formula; symmetry; system; method; result
NaLa6FeI12 (sodium lanthanum iron iodide); R-3; -; ML-HSE06; predicted E_gap 0.80 eV
Dy-Zn-Tl compound DyZnTl; P63/mmc; -; ML-r²SCAN; average linear thermal expansion coefficient at 300 K 15.3 ppm/°C
S4 Si1 Zn2; I-42m; (102)-oriented surface; ML-r²SCAN; VBM depth below vacuum 6.62 eV
KLiRhF5 (potassium lithium rhodium fluoride); C2/c; -; ML-r²SCAN; lattice contribution to the thermal conductivity at 300 K (directional average, single isotope per element, r2SCAN + BTE) 1.79 W/(m·K)